formula	symmetry	system	method	remark	result
a-Zr₀.₅₁Ti₀.₃₇Ta₀.₁₂O₂.₀₆	-	-	ML-r2SCAN with HSE06's shift	a learned potential made the glass; this method failed a lab check	predicted E_g (Tauc) 4.31 eV
Mg₂Hg₂Te₃I₂	I-4m2	-	ML-r²SCAN	-	hole effective mass m_h* 0.80 m_0
intermetallic Ca₃RhBi₃	P2₁/m	-	ML-r2SCAN, from the Fermi surface	-	average Drude plasma frequency 2.81 eV
Al₀.₆₂₅Ga₀.₃₇₅P/In₀.₂₅Al₀.₇₅As₀.₈₁₂₅P₀.₁₈₇₅ on a (001) In₀.₁₈₇₅Al₀.₈₁₂₅P substrate	-	-	ML-HSE06 with spin–orbit coupling	this method failed a lab check	conduction-band edge of the second layer above that of the first layer 0.06 eV
a-Si₀.₅₂K₀.₃₉Mg₀.₀₉OxNy (N/(N+O) = 0.43)	-	-	ML-r2SCAN+rVV10	a learned potential made the glass	ΔE_form -1.95 eV per atom
K₁₆H₂₂N₂O₅	P1	-	ML-r2SCAN+rVV10	-	heat of formation -0.71 eV per atom
a-As₃₃Se₆₇	-	-	ML-r2SCAN+D3	a learned potential made the glass	energy of formation per atom 0.00 eV per atom
K₃Ce₂EuO₆ (potassium cerium europium oxide)	C2/m	-	ML-r2SCAN+U	-	modulus of rigidity 39.1 GPa
Al₀.₀₆₂₅Ga₀.₉₃₇₅As/Al₀.₅₆₂₅Ga₀.₄₃₇₅As on a (001) GaP₀.₆₈₇₅Sb₀.₃₁₂₅ substrate	-	-	ML-HSE06 with spin–orbit coupling	this method failed a lab check	conduction-band edge of the second layer above that of the first layer 0.28 eV
Al2TeO4	I4/m	-	ML-HSE06+D3	-	predicted band gap E_g 2.59 eV
BaTm₂O₄ (barium thulium oxide)	Cmcm	Y_Tm	an ML model of the study of a defect (r2SCAN, against HSE06's band edges, with one trapped carrier's self-interaction removed)	further charges may be stable	E_form (mid-gap Fermi level, growth conditions favoring the defect) -0.02 eV
Cd₂P₃Cl	Pnc2	Pb_Cl, at the defect's most favorable μ limit	ML-r2SCAN with HSE06 band edges	further charges may be stable	formation energy ΔE_f with the Fermi level at the center of the bandgap 1.42 eV